formula & symmetry & method & interband ε2 (3 eV) \\
\hline
Co3Zn2Ge & P-3m1 & ML-DFT-r2SCAN & 9.3 \\
BaTiAl$_2$Zn$_4$Au$_6$ & No. 111 & ML-DFT-r2SCAN & 11.0 \\